Calculated results with some random noise added

compound; system; method; remark; energy released by the reaction Mg_Hf(+1) + Sn_Hf(0) → Mg_Hf–Sn_Hf(+1) [eV]
baddeleyite-type HfO2; nearest-neighbour pair of a single Mg atom replacing Hf and the Sn_Hf substitutional defect; approximate HSE06; "the host may rearrange around Mg_Hf–Sn_Hf(+1); a lower state of Mg_Hf–Sn_Hf(+1) may be missing; the host may rearrange around Mg_Hf(+1)"; 0.22